Machine-learning estimates, not calculations

zinc-blende CdTe, F_Te-Fe_i complex
functional: ML-HSE06
remark: shallow levels aren't counted
ε(+1/0) above the valence band maximum: 1.33 eV

HfZrO4 (Pc), one Zn atom in place of a host Zr atom paired with the Ti-on-Zr substitution at nearest-neighbour distance, an ordered alloy
functional: ML-estimated HSE06
complex binding energy, Ti_Zr(0) + Zn_Zr(+1) → Ti_Zr–Zn_Zr(+1): 0.4 eV

baddeleyite (ZrO2), nearest-neighbor pair of W at a Zr site and Ti in place of one Zr atom
functional: ML-estimated HSE06
binding energy (positive if they attract) (Ti_Zr(0) + W_Zr(0) → Ti_Zr–W_Zr(0)): 0.16 eV

h-BN (P63/mmc), Sc on the B sublattice next to a single O atom replacing N
functional: ML-estimated HSE06
remark: shallow levels aren't counted
0/-1 level, VBM-referenced: 5 eV

wurtzite GaN, one C atom in place of a host Ga atom immediately neighbouring C at an interstitial site
functional: ML-predicted HSE06
equilibrium binding energy at the valence band's top: 2.02 eV

β-Ga2O3 (C2/m), Mo_Ga-Zr_Ga complex
functional: estimated HSE06
binding energy (positive if they attract) (between neutral defects): 0.08 eV

rock-salt MgO, complex of K occupying one Mg site and Hf substituting for Mg at nearest-neighbour separation
functional: surrogate HSE06
binding energy (positive if they attract) (Fermi level at the valence band's top): -0.26 eV

cubic CaF2, O substituting for F next to a vacant F site
functional: surrogate HSE06
reaction energy gain for O_F(0) + v_F(+1) → O_F–v_F(+1): 0.21 eV

Si2N2O (Cmc21), migration of interstitial Pt, orthorhombic, charge +1
functional: ML-predicted r2SCAN
energy barrier for diffusion (excluding formation): 0.64 eV

bixbyite In2O3, substitutional Ge on the In site directly beside the Ca_In substitutional defect
functional: ML-predicted HSE06
binding energy (positive if they attract) (Ca_In(-1) + Ge_In(+1) → Ca_In–Ge_In(0)): 0.55 eV

rutile SnO2, In_Sn substitution paired with Sc in place of one Sn atom
functional: ML-predicted HSE06
association energy for In_Sn(-1) + Sc_Sn(-1) → In_Sn–Sc_Sn(-2): -0.38 eV

low quartz (SiO2), nearest-neighbor pair of Y replacing a Si atom and Ge at a Si site
functional: ML-HSE06
E_B (neutral): 0.16 eV

SiC (F4̄3m), migration of the vanadium interstitial, 3C, doubly positive
functional: ML-hybrid DFT (HSE06)
migration barrier: 2.89 eV

InGaZnO4 (P2/m), complex of Nb substituting for Ga and a vacancy on the In site, an ordered alloy
functional: surrogate HSE06
binding energy evaluated at the valence band's top: 0.32 eV

zinc-blende InP, B_In-Cd_In pair
functional: ML-estimated HSE06
binding energy evaluated at the conduction band's bottom: 0.04 eV

Cu2O (Pn-3m), Zr migration by the interstitial mechanism, cuprite, charge +4
functional: surrogate r2SCAN
rate-limiting migration barrier: 1 eV

α-Al2O3, As_Al-Zn_Al complex
functional: surrogate HSE06
binding energy for all-neutral constituents: 3.37 eV

bulk 2H-WSe2, Li atom occupying a W site next to a Li interstitial
functional: estimated HSE06
remark: shallow levels aren't counted
-2/-3 thermodynamic level (from VBM): 1.09 eV

wurtzite AlN (P63mc), Co_i-Cr_i complex
functional: ML-predicted HSE06
fixed-charge binding energy for Co_i(-1) + Cr_i(0) → Co_i–Cr_i(-1): 1.13 eV

SiGe, ordered as zinc blende (the real alloy is random), complex of an extra, interstitial Cr atom and a K_i interstitial
functional: ML-predicted HSE06
complex binding energy, Cr_i(+1) + K_i(+1) → Cr_i–K_i(+2): -0.06 eV

α-SnO (P4/nmm), C at a Sn site next to a vacancy on the O site
functional: surrogate HSE06
remark: shallow levels aren't counted
ε(+2/+1) above the valence band maximum: 0.46 eV

HfO2 (Pca21), Re migration by the vacancy mechanism, polar orthorhombic, on Hf's site, paired with a vacancy of Hf, charge -1
functional: surrogate r2SCAN
migration barrier: 3.01 eV

NiSi (Pnma), Ag hopping via vacancies, orthorhombic, on Si's site, paired with a vacancy of Si
functional: ML-estimated r2SCAN
activation energy for migration: 1.8 eV

wurtzite BeO, C_i interstitial beside substitutional C on the O sublattice
functional: ML-estimated HSE06
binding energy of the -2 complex: 2.54 eV